Estimates, from a fitted model

For each compound: ML-estimated fundamental band gap [electron volts]; ML-estimated mean atomic volume [Å³]
CrPO₃: 2.8 11.78
Ga₃(O₂₅C₄)₂: 4.6 15.05
NaHgAs₃S₆: 2.1 23.5
Bi₀.₃Sb₁.₇O₃: 2.9 16.46
Na₂Co₃I₈: 2.3 33.5
cadmium selenate: 4.1 13.36
IrAs₁.₉₉V₀.₀₁: 1.1 17.27
CsCuMoSe₃: 1.0 27.0
EuMn₁.₉₅Zn₀.₀₅P₂: 0.65 19.55
Rb₃(Cu₄Te₃)₂: 1.1 25.0
MgSnAs₂: 1.1 27.1
Rb₂HgTe₂: 2.2 41.5
In₀.₀₉Ga₀.₉₁N: 2.9 11.83
SnH₅CI₂.₆Br₀.₄N₂: 1.7 20.5
tetragonal Ca₂MgN₂ (I4/mmm): 2.3 16.19
Rb0.97K0.03YW2O8: 4.2 13.50